Properties predicted by machine learning for materials that may not exist (not simulated directly)

ML-r2SCAN with HSE06's shift predicts that amorphous nickel-tellurium-selenium (36 at.% Ni, 34 at.% Te and 30 at.% Se) (remark: a learned potential made the glass; this method failed a lab check) has an estimated Tauc-plot optical bandgap of 1.34 eV.
ML-r²SCAN gives a (110)-oriented surface of Y6Rh2In intermetallic (P4/mbm) an E_vac − E_F of 3.28 eV.
ML-r²SCAN predicts that the (001) surface of Sr2V2O7 (P-1) has an ionization potential of 6.51 eV.
ML-r2SCAN with HSE06 band edges gives a NbIr contact on GaN(10-10) (remark: this method failed a lab check) an n-type barrier height of 0.85 eV.
ML-r2SCAN+rVV10 with HSE06 band edges gives rhombohedral GaF3(0001) on a hexagonal CdS(0001)B substrate a barrier height for holes going from GaF3 to CdS of -4.18 eV.
ML-r2SCAN+rVV10 with HSE06 band edges predicts that an orthorhombic Fe3Al2Si4(010) contact on cubic ZrOS(100) (remark: this method failed a lab check) has an n-type barrier height of 0.79 eV.
ML-r²SCAN predicts that a (010)-oriented surface of TiRhGa2 intermetallic (Cmcm) has an E_surf of 1.43 J/m².
ML-r²SCAN gives platinum copper arsenide (Pt2Cu2As) (Pm) a plasma frequency of 4.64 eV.
ML-r2SCAN+rVV10 predicts that BaTb15V2SnTe16 (P-3m1) (remark: 4f levels left out) has an estimated E_g of 0.00 eV.
ML-r2SCAN+rVV10 predicts that the anti-rutile-structured Ti2N(111)/Be(0001) interface (remark: this method failed a lab check) has a work of separation W_sep of 2.86 J/m².
ML-HSE06 predicts that Rh2CuPaO6 (Fm-3m) has an estimated E_g of 1.60 eV.
ML-r²SCAN predicts that gadolinium scandium tungsten oxide (GdScWO6) (Pna21) has an average electron effective mass of 3.4 m₀.